- CaNiPd3O8 (space group R-3m): ML-DFT-HSE06 predicted electronic band gap 2.82 eV
- LiBH₃ (space group C2/m): ML-DFT-HSE06 predicted electronic band gap 6.21 eV